ML estimates for possibly hypothetical materials.

[ML-r²SCAN+rVV10] glassy SnO₂-In₂O₃-Al₂O₃ (molar ratio 66.7:28.7:4.7) (remark: a learned potential made the glass): density = 6.55 g/cm³
[ML-r²SCAN+rVV10] V16Cr2H32SBr4O3 [P-1] (remark: without LO-TO splitting): top optical phonon = 1981 cm⁻¹
[ML-DFT (r2SCAN)] a-SiO₂/(Sc,Ti)O_x/a-HfO₂ (Sc:Ti = 50:50 in the interlayer) (remark: a learned potential made the glass; this method failed a lab check; the HfO2 is largely crystalline): threshold shift = -0.070 V
[ML-DFT (r2SCAN)] monoclinic Ti₁₂GaP₃O₂ [C2/m], (1 1 1) slab: work function = 3.60 eV
[ML-r²SCAN+rVV10] 2L-ThLaTe₂ (remark: this method failed a lab check): work of separation = 0.377 J/m²
[ML-hybrid DFT (HSE06)] monoclinic Ca₂Hf₂OF₁₂ [Cm]: estimated band gap = 5.57 eV
[ML-r²SCAN+rVV10] tetragonal AuAlSe₂ [I4̄2d], (1 0 0) slab: surface energy = 0.44 J/m²
[ML-r²SCAN+rVV10] orthorhombic Li₃CuS₆N₂ [Pmmn]: plasma frequency = 2.03 eV